Surrogate-model predictions

Calculations on the 1NN complex of one F atom in place of a host O atom with one P atom in place of a host Hf atom in HfO2 (Pca21) with estimated HSE06 (remark: shallow levels aren't counted) yield an energy of the -2/-4 transition above the valence band top of 5.35 eV. With ML-estimated HSE06, we obtain for a Zn_Al substitution paired with an O interstitial in alpha-Al2O3 a binding energy (positive if they attract) (between neutral defects) of 1.16 eV. With ML-HSE06, we obtain for a germanium atom occupying a silicon site next to antimony at a silicon site in 4H-SiC (P63mc) a binding energy evaluated at mid-gap of -0.07 eV.